## HgTaF7 [P2_1/m], Hf_Ta
ML-hybrid DFT (HSE06) results
remark: further charges may be stable
acceptor ionization energy (0/−): 1.34 eV

## amorphous As21Sb7Te43S29
ML-r2SCAN+rVV10 results
remark: a learned potential made the glass
density ρ: 4.73 g/cm³